ML-r2SCAN+D3 predicts that amorphous Sb40Ge4Se39Te17 (remark: a learned potential made the glass) has an estimated bandgap without tail states of 1.3 eV.

ML-DFT-HSE06 gives amorphous As27Ga19Se54 (remark: a learned potential made the glass) an estimated bandgap without tail states of 2.1 eV.

ML-DFT-HSE06 predicts that amorphous Si51Y45Sr4 oxide (remark: a learned potential made the glass) has an estimated band gap (tail states included) of 5.7 eV.

ML-DFT-HSE06 predicts that amorphous Sc79As21 oxide (remark: a learned potential made the glass) has an estimated band gap (tail states included) of 4.9 eV.